# A fitted model's guesses for real and hypothetical materials (not first-principles results)

Li-doped Al at 900 K | ML-DFT (r2SCAN) | free energy of segregation to grain boundaries: -0.20 eV
amorphous Co52Ta48 oxide | ML-r²SCAN+rVV10 (remark: a learned potential made the glass) | density: 7.00 g/cm³
TiZrN (space group R3m) | ML-DFT (r2SCAN) | estimated band gap: 0.00 eV
a-H33Si25N22Al20 (2.367 g/cm3) | ML-DFT (r2SCAN) (remark: a learned potential made the glass) | static dielectric constant: 9.3
NaNbO3/CaSnO3 heterojunction, strained to KTa0.5Nb0.5O3 (001) | an ML model of a dielectric-dependent hybrid + spin-orbit coupling (remark: this method failed a lab check) | electron barrier from the first layer into the second: 0.84 eV
Y3RhPt2InPb2 (space group Amm2) | ML-DFT (r2SCAN) | formation energy: -0.96 eV per atom
orthorhombic Bi2SiO5 (space group Cmc21), B(Si) defect | ML-r²SCAN with HSE06 band edges (remark: further charges may be stable) | transition level above valence band (0/-1): 0.81 eV
amorphous Al62As23La15 oxide | an ML model of a learned potential | density: 3.81 g/cm³